Machine-learned estimates follow: all values approximate what the named method would give, and none is a calculation or measurement. Some random noise has been added.

According to surrogate r2SCAN, the relaxed separation energy per unit area for the interface between niobium (110) and niobium monoxide (110) containing S at 10.0 atoms per nm² (remark: not checked against measurements) equals 2.1 J m⁻².
For reference, the surrogate r2SCAN film-substrate work of separation (including relaxation, with the impurity remaining on the surface where it is more stable) for the rhodium (111)/Hf-terminated strontium hafnate (101) stack with 3.8 B atoms per square nanometre between the layers (remark: not checked against measurements) is 1.77 J m⁻².
In the case of an overlayer of magnesium (0001) on lithium fluoride (110) with 7.7e14 atoms/cm² of B at the buried interface (remark: not checked against measurements), the interfacial work of separation (both surfaces relaxed, impurity retained by the one that binds it more strongly) from surrogate r2SCAN is 0.6 J m⁻².
Checked the surrogate HSE06 binding energy (positive if they attract) (between neutral defects) for a Ta–F defect pair (Ta_i–F_i) in cubic calcium fluoride and got about 7.0 eV.
The interfacial work of separation (both surfaces relaxed, impurity retained by the one that binds it more strongly) for the aluminum (001)/hafnium disilicide (111) interface with B at an areal density of 6.6 nm^-2 (remark: not checked against measurements), according to surrogate r2SCAN, is 1.9 J m⁻².
Question: For a film of molybdenum (110) on Si-terminated cobalt monosilicide (111) with a sheet density of 4.0e14 H atoms per cm² at the interface (remark: this method has passed no lab check, and failed one on pairs that react), what is the relaxed work of adhesion in surrogate r²SCAN+rVV10? Answer: 3.96 J m⁻².
The surrogate HSE06 functional places the binding energy (positive if they attract) (between neutral defects) for the platinum-rhenium pair (Pt_{i}–Re_{Ge}) in α-Ge at 1.14 eV.
With surrogate HSE06, the pair binding energy (positive if bound) for neutral pair from neutral constituents for Au at an interstitial site next to Ga on a lattice site in diamond-cubic germanium is 0.9 eV.
